## K2W2O7 (space group P21/c), at 300 K
ML-DFT (r2SCAN) results
lattice thermal conductivity in 100 nm grains: 1.85 W/(m K)